Surrogate-model predictions

monoclinic HfO2 (space group P21/c), complex of an O vacancy and a Fe atom at an interstitial site
functional: surrogate HSE06
pair binding energy (v_O(-1) + Fe_i(0) → v_O–Fe_i(-1)): 1.28 eV

4H-SiC (space group P63mc), complex of substitutional phosphorus on the carbon sublattice and the silicon vacancy
functional: ML-predicted HSE06
binding energy (positive if they attract) (P_C(+1) + v_Si(0) → P_C–v_Si(+1)): 1.6 eV

wurtzite GaN, Cl_N-Ga_i complex
functional: surrogate HSE06
binding energy of the +3 complex: -1.08 eV

α-quartz SiO2, S-on-O substitution as a nearest neighbour of the Fe_i defect
functional: ML-predicted HSE06
binding energy for E_F pinned at mid-gap: 0.21 eV